Calculated results with some random noise added

c-Si, C_Si-Ga_Si complex
functional: approximate HSE06
binding energy (positive if they attract) (between neutral defects): 0.8 eV

monoclinic HfO2, Nb on Hf's site next to S on O's site
functional: approximate HSE06
remark: a level of Nb_Hf–S_O may be missing
binding energy (positive if they attract) (between neutral defects): 0.23 eV

β-Si3N4, nearest-neighbor pair of carbon substituting for nitrogen and a boron atom occupying a silicon site
functional: approximate HSE06
pair binding energy at total charge -1: 0.53 eV

α-Al2O3 [R-3c], C occupying one Al site and the Ge_Al substitutional defect side by side
functional: approximate HSE06
binding energy (positive if they attract) (Fermi level at the valence band's top): -0.79 eV

α-quartz SiO2, substitutional N on the O sublattice next to a vacancy on the O site
functional: approximate HSE06
remark: N_O–v_O(+2) has rearranged away from the named sites
binding energy evaluated at the valence band's top: -0.76 eV

hexagonal La2O3 [P-3m1], vacancy left by a missing La atom and substitutional Sr on the La site on neighbouring sites
functional: approximate HSE06
binding energy evaluated at mid-gap: -0.09 eV

orthorhombic Si2N2O, complex of C on the N site and a vacancy on the O site
functional: approximate HSE06
pair binding energy at total charge -1: 0.33 eV

zinc-blende GaAs, substitutional C on the As site adjacent to substitutional S on the As site
functional: approximate HSE06
binding energy (positive if they attract) (between neutral defects): 1.35 eV

zinc-blende SiGe [F-43m], B on Ge's site next to interstitial F, an ordered alloy
functional: approximate HSE06
remark: B_Ge–F_i can rearrange into a lower defect; F_i can rearrange into a lower defect
binding energy (attraction positive) for B_Ge(-1) + F_i(-1) → B_Ge–F_i(-2): -0.51 eV

C [Fd-3m], nearest-neighbor pair of interstitial H and substitutional Si on the C sublattice
functional: approximate HSE06
complex binding energy for total charge +1: 0.02 eV

Hf0.5Zr0.5O2 in hafnia's polar orthorhombic form, with Hf and Zr in alternate (001) planes, one Si atom in place of a host Hf atom and a vacancy on the O sublattice side by side
functional: approximate HSE06
binding energy of the pair in charge state 0: 0.83 eV

rutile SnO2, N_O-Zn_Sn pair
functional: approximate HSE06
binding energy (positive if they attract) (N_O(0) + Zn_Sn(-2) → N_O–Zn_Sn(-2)): -0.14 eV

rutile TiO2 [P42/mnm], Al replacing a Ti atom paired with Nb on the Ti site
functional: approximate HSE06
remark: sensitive to the host's soft mode
fixed-charge binding energy (q = 0): 0.22 eV

wurtzite GaN [P63mc], zinc on the gallium site paired with a missing nitrogen atom
functional: approximate HSE06
pair binding energy for a Fermi level at the valence band's top: 1.73 eV

zinc-blende GaP [F-43m], Mg_Ga substitutional defect with an empty Ga lattice site as its nearest neighbour
functional: approximate HSE06
remark: Mg_Ga–v_Ga can rearrange into a lower defect; v_Ga can rearrange into a lower defect
binding energy (attraction positive) for Mg_Ga(-1) + v_Ga(-2) → Mg_Ga–v_Ga(-3): -0.25 eV

bixbyite In2O3, first-neighbour pair formed by a single F atom replacing O and Si occupying one In site
functional: approximate HSE06
pair binding energy for a Fermi level at the conduction band's bottom: -0.01 eV

rutile GeO2 [P42/mnm], substitutional F on the O sublattice beside a F atom occupying an O site
functional: approximate HSE06
binding energy at E_F = the conduction band's bottom: -0.2 eV

2H-WS2 [P63/mmc], vacant W site immediately neighbouring a vacancy on the S sublattice
functional: approximate HSE06
pair binding energy at total charge -2: 2.24 eV

crystalline InGaZnO4, with Ga and Zn ordered in rows, 1NN complex of the Al_Zn substitutional defect with N at a site normally held by O
functional: approximate HSE06
complex binding energy with E_F at mid-gap: -0.2 eV

Ge-I, nearest-neighbour configuration of one H atom in an interstitial position and P at a site normally held by Ge
functional: approximate HSE06
binding energy, neutral complex from neutral partners: 0.9 eV

MgO [Fm-3m], F on the O sublattice immediately neighbouring the O monovacancy
functional: approximate HSE06
binding energy with pair and constituents neutral: -0.3 eV

2H-WSe2 [P63/mmc], first-neighbour pair formed by the O_Se substitutional defect and an empty W lattice site
functional: approximate HSE06
pair binding energy (O_Se(0) + v_W(-3) → O_Se–v_W(-3)): 0.7 eV

molybdenite (MoS2) [P63/mmc], Re-on-Mo substitution next to the Se_S substitutional defect
functional: approximate HSE06
remark: the donor level of Re_Mo is probably too deep
binding energy (attraction positive) for Re_Mo(+1) + Se_S(0) → Re_Mo–Se_S(+1): 0.17 eV

wurtzite AlN, Si_Al-V_Al complex
functional: approximate HSE06
remark: v_Al can rearrange into a lower defect
equilibrium binding energy at mid-gap: 1.93 eV

4H-SiC [P63mc], P in place of one Si atom next to the Si vacancy
functional: approximate HSE06
remark: P_Si–v_Si can rearrange into a lower defect; v_Si(-4) may not be converged; v_Si can rearrange into a lower defect
binding energy of the complex formed via P_Si(+1) + v_Si(-4) → P_Si–v_Si(-3): 2.34 eV

zinc-blende InP [F-43m], Si_In-V_P pair
functional: approximate HSE06
fixed-charge binding energy for Si_In(+1) + v_P(-1) → Si_In–v_P(0): -0.11 eV

cubic AlAs, beryllium atom occupying an aluminum site next to oxygen substituting for arsenic
functional: approximate HSE06
binding energy at E_F = the valence band's top: 1.04 eV

zircon-type HfSiO4, O monovacancy next to a single F atom replacing O
functional: approximate HSE06
stabilization energy of the pair in F_O(+1) + v_O(+2) → F_O–v_O(+3): 0.06 eV

beta-Ga2O3, C_O-In_Ga pair
functional: approximate HSE06
binding energy (positive if they attract) (between neutral defects): -0.62 eV

litharge-type SnO, K at a Sn site paired with a vacancy on the Sn site
functional: approximate HSE06
pair binding energy for a Fermi level at the conduction band's bottom: 0.32 eV

monoclinic ZrO2 [P21/c], nearest-neighbor pair of niobium at a zirconium site and a chlorine atom occupying an oxygen site
functional: approximate HSE06
remark: the host may rearrange around Cl_O(+3)
binding energy when E_F lies at the host's own trapped hole's level: -0.59 eV

GaSb-I, empty Ga lattice site adjacent to a single Be atom replacing Ga
functional: approximate HSE06
binding energy of the complex formed via Be_Ga(-1) + v_Ga(-1) → Be_Ga–v_Ga(-2): -0.23 eV